Estimated by a model fitted to DFT

With ML-predicted r2SCAN+rVV10, we obtain for P63/mmc Ru(0001) on Im-3m Nb(110) a W_sep of 5.46 J/m2.

Calculations on rhombohedral cadmium cyanamide (01-12) with a tetragonal barium trisulfide (101) overlayer with ML-predicted r2SCAN+rVV10 yield a W_sep of 0.45 J/m2.